Task: estimate the ML-hybrid DFT (HSE06) result for the (010) face of Tl3AgS2 [Ibam] (from the bulk band edges).
Answer: IP 4.27 eV

Task: estimate the ML-r²SCAN+rVV10 with HSE06 band edges result for a Cmc2_1 Cs2S3(110)/R-3m Al4C3(0001) junction.
Answer: ΔEv (Cs2S3 relative to Al4C3) -0.31 eV